Approximate values from a learned model for possibly hypothetical materials (not first-principles results).

Calculations on the Si(001)/Zr5Pb3 interface with ML-r²SCAN yield an interface energy per unit area of -0.04 J m-2. With ML-r²SCAN, we obtain for the AlN(0001)/ZrNi2Ga interface an interface energy per unit area of 1.75 J m-2. With ML-r²SCAN, we obtain for the AlN(000-1)/ScGa2 interface an interface energy per unit area of 1.68 J m-2. Calculations on the 3C-SiC(001)/Hf5Ge3 interface with ML-r²SCAN yield an interface energy per unit area of 1.81 J m-2.